Estimated by a model fitted to DFT

fcc Al, Ni substituting Al and migrating via a Al vacancy
functional: ML-estimated r2SCAN
diffusion barrier: 0.93 eV

HfSiO4 [I41/amd], vanadium migration by the interstitial mechanism, zircon-type, charge +1
functional: ML-predicted HSE06
migration barrier: 0.91 eV

anatase TiO2, Y_Ti bound to a nearest-neighbour Ti vacancy carrying total charge -5
functional: ML-r2SCAN
activation energy for migration: 2.25 eV

MgO [Fm-3m], P migration by the interstitial mechanism, rock-salt, charge +5
functional: estimated r2SCAN
rate-limiting migration barrier: 3.23 eV

YOF [R-3m], Nb interstitial carrying total charge +1, rhombohedral
functional: estimated r2SCAN
rate-limiting migration barrier: 1.75 eV

YF3, Pt interstitial in the +2 charge state, orthorhombic
functional: ML-HSE06
migration barrier: 2.04 eV

Al2O3 [R-3c], interstitial Ba in the +2 charge state, corundum
functional: surrogate r2SCAN
activation energy for migration: 3.47 eV

GaN [P63mc], migration of interstitial B, wurtzite, charge -1
functional: ML-estimated r2SCAN
migration energy: 1.71 eV

SiC [F-43m], vanadium migration by the interstitial mechanism, 3C, charge +1
functional: ML-r²SCAN
migration barrier: 2.83 eV

TaC [Fm-3m], Re hopping via vacancies, rock-salt, on Ta's site, paired with a vacancy of Ta
functional: ML-r2SCAN
energy barrier for diffusion (excluding formation): 4.73 eV

Y3Al5O12 [Ia-3d], interstitial chromium diffusion, garnet, charge 0
functional: surrogate r2SCAN
diffusion barrier: 0.62 eV

SnO2 [P42/mnm], Pt migration by the interstitial mechanism, rutile, charge +4
functional: estimated r2SCAN
activation energy for migration: 1.79 eV

α-quartz SiO2, Sc interstitial, q = +1
functional: surrogate r2SCAN
long-range migration barrier: 0.43 eV

Cu2O [Pn-3m], S migration by the interstitial mechanism, cuprite, charge -2
functional: estimated r2SCAN
hopping barrier for long-range diffusion: 0.38 eV

Hf0.5Zr0.5O2 in hafnia's polar orthorhombic form, with Hf and Zr in alternate (001) planes, Mn_int, q = 0
functional: ML-predicted r2SCAN
rate-limiting migration barrier: 1.84 eV

SnO, interstitial Pd in the 0 charge state, tetragonal
functional: ML-r2SCAN
migration barrier: 0.71 eV

SrTiO3 [I4/mcm], F_O-V_O pair with charge +3, tetragonal
functional: estimated HSE06
diffusion barrier: 0.58 eV

ZrN [Fm-3m], magnesium migration by the vacancy mechanism, rock-salt, on Zr's site, paired with a vacancy of Zr
functional: ML-predicted r2SCAN
kinetic barrier to long-range diffusion: 3.94 eV

ZnO, diffusing F interstitials in the +1 charge state, wurtzite
functional: ML-predicted HSE06
activation energy for migration: 1.69 eV

Mo, B substituting Mo and migrating via a Mo vacancy, bcc
functional: ML-estimated r2SCAN
kinetic barrier to long-range diffusion: 1.41 eV

In2O3, substitutional W on the In sublattice diffusing with a In vacancy, q = -2, bixbyite
functional: ML-r2SCAN
energy barrier for diffusion (excluding formation): 3.08 eV

Cu, vacancy-assisted As on Cu sites (with V_Cu), fcc
functional: ML-estimated r2SCAN
migration barrier: 0.82 eV

CaF2, Ge(Ca) diffusing via V(Ca), q = -2, fluorite-type
functional: ML-r2SCAN
hopping barrier for long-range diffusion: 1.7 eV

AlN [P63mc], mobile interstitial P [+1], wurtzite
functional: ML-predicted r2SCAN
kinetic barrier to long-range diffusion: 1.21 eV